Output of a DFT surrogate for materials that may not exist:

Formula; Space group; System; Theory; E_vac − E_VBM [eV]
HgCsBr3; P4/nmm, no. 129; (001) face; ML-r²SCAN+rVV10; 6.20